Estimated by a model fitted to DFT

Fm-3m Xe(111) on Pm-3m K3OI(110)
functional: estimated r2SCAN+rVV10
separation work: 0.1 J m-2

Bi2Ru2O7 (111)/NbSb2 (10-1)
functional: estimated r2SCAN+rVV10
separation work: 1.3 J m-2

HgCdTe2 (112) [zincblende (110)]/Ta3N5 (001)
functional: estimated r2SCAN+rVV10
separation work: 0.5 J m-2

Cd (10-11)/Zr3O (11-23)
functional: estimated r2SCAN+rVV10
separation work: 2.7 J m-2

NdZn (110)/MgTe (11-20)
functional: estimated r2SCAN+rVV10
remark: this method failed a lab check: work of separation
separation work: 1 J m-2

NiAs (10-10)/Ag2BaSnSe4 (001)
functional: estimated r2SCAN+rVV10
remark: this method failed a lab check: work of separation
separation work: 0.5 J m-2

P213 OsSi(100) on I-42d SiO2(001)
functional: estimated r2SCAN+rVV10
separation work: 2.6 J m-2

Cu2SnTe3 (121)/K2O (110)
functional: estimated r2SCAN+rVV10
remark: this method failed a lab check: work of separation
separation work: 1.1 J m-2